Estimates from a network trained on simulations (not first-principles results).

We ran ML-r2SCAN+U on Sr₂La₂NiTe₂O₁₂ [R3̄] (at 300 K) and found that its percentage share of four-phonon interactions in the scattering of heat-conducting phonons is 10.